Surrogate-model predictions

Compound; Symmetry; System; Functional; Remark; -1/-3 level, VBM-referenced [eV]
monoclinic HfO2; P21/c; F on O's site next to interstitial Cr; ML-HSE06; shallow levels aren't counted; 5.65